Machine-learning estimates, not calculations

crystal; method; remark; result
CaGa₄O₇(201̄) grown on PrBr₃(101̄0); ML-r2SCAN+rVV10; -; interface separation energy 0.52 J/m²
YCu₅(101̄0) grown on BaNb₇O₉(001); ML-r2SCAN+rVV10; -; interface separation energy 1.97 J/m²
ZrSi₂(021) grown on monoclinic Ga₂O₃(100); ML-r2SCAN+rVV10; this method failed a lab check: work of separation; interface separation energy 0.65 J/m²
Fe(110)/BaWO₄(001) interface; ML-r2SCAN+rVV10; this method failed a lab check: a work of adhesion's change between two substrates; work of interfacial separation per unit area 1.07 J/m²
TiAl(001) grown on Cu₃NbSe₄(100); ML-r2SCAN+rVV10; this method failed a lab check: work of separation; interface separation energy 2.83 J/m²
Sn(110) grown on LuS(100); ML-r2SCAN+rVV10; -; interface separation energy 1.24 J/m²
NbIr₃(110) grown on CuTe(001); ML-r2SCAN+rVV10; -; interface separation energy 2.01 J/m²
WS₂(0001) grown on ZnGeAs₂(101); ML-r2SCAN+rVV10; -; interface separation energy 0.22 J/m²
TbMg(100) grown on Si(100); ML-r2SCAN+rVV10; this method failed a lab check: work of separation; interface separation energy 3.54 J/m²
Pb(111) on PtSi(011) (MnP structure); ML-r2SCAN+rVV10; this method has passed no lab check, and failed one on pairs that react; work of interfacial separation per unit area 1.34 J/m²
NdTe(100) grown on BPO₄(100); ML-r2SCAN+rVV10; this method failed a lab check: work of separation; interface separation energy 0.61 J/m²
PtS₂(0001) grown on SrMg₂Sb₂(0001); ML-r2SCAN+rVV10; -; interface separation energy 0.54 J/m²
cubic La(111) grown on Ti₅Si₄(100); ML-r2SCAN+rVV10; -; interface separation energy 2.86 J/m²
Mo₃Si(100) grown on Cs₂TeBr₆(100); ML-r2SCAN+rVV10; this method failed a lab check: work of separation; interface separation energy 0.57 J/m²
Al3Sc(111) on Mo-ended MoB2(0001) (rhombohedral MoB2 structure); ML-r2SCAN+rVV10; this method has passed no lab check, and failed one on pairs that react; work of interfacial separation per unit area 3.92 J/m²
I4/mmm TiH2(101) on I-42d ZnSiAs2(101); ML-r2SCAN+rVV10; this method failed a lab check: work of separation; interface separation energy 0.91 J/m²
V₂O₅(001) grown on Pr₂O₂S(0001); ML-r2SCAN+rVV10; -; interface separation energy 0.96 J/m²
WP₂(010) grown on InI(001); ML-r2SCAN+rVV10; this method failed a lab check: work of separation; interface separation energy 0.39 J/m²
Pm-3m KZnF3(100) on P-4m2 HgCdTe2(001) [zincblende (100)]; ML-r2SCAN+rVV10; -; interface separation energy 0.37 J/m²
Cu(110) grown on InTe(111); ML-r2SCAN+rVV10; -; interface separation energy 1.64 J/m²
IrGe(011) grown on FeB(001); ML-r2SCAN+rVV10; -; interface separation energy 3.03 J/m²
LiPb(101̄1) grown on InSe(0001) (P6̄m2); ML-r2SCAN+rVV10; this method failed a lab check: work of separation; interface separation energy 0.64 J/m²
Ibam SiSe2(110) on Fm-3m RbF(100); ML-r2SCAN+rVV10; -; interface separation energy 0.16 J/m²
tetragonal YSi₂(103) grown on BaAgP(0001); ML-r2SCAN+rVV10; this method failed a lab check: work of separation; interface separation energy 0.63 J/m²
Fm-3m ZrB12(111) on P63/mmc MoSe2(0001); ML-r2SCAN+rVV10; this method failed a lab check: work of separation; interface separation energy 0.41 J/m²
Fm-3m K2Te(110) on I4/mmm Sr4As2O(001); ML-r2SCAN+rVV10; -; interface separation energy 0.43 J/m²
SrMg(111) grown on BaSnO₃(110); ML-r2SCAN+rVV10; this method failed a lab check: work of separation; interface separation energy 2.46 J/m²
ThSe₂(101) grown on CuAlTe₂(110); ML-r2SCAN+rVV10; -; interface separation energy 0.57 J/m²
MnAl(001) grown on TbMg(111); ML-r2SCAN+rVV10; -; interface separation energy 2.64 J/m²
FePt(001) grown on Cu₃NbS₄(100); ML-r2SCAN+rVV10; this method failed a lab check: work of separation; interface separation energy 2.44 J/m²
Fm-3m Pd(111) on P63/mmc Li3P(10-10); ML-r2SCAN+rVV10; this method failed a lab check: work of separation; interface separation energy 1.92 J/m²
Fm-3m Al(110) on Pbcm CaNb2O4(100); ML-r2SCAN+rVV10; this method failed a lab check: work of separation; interface separation energy 1.44 J/m²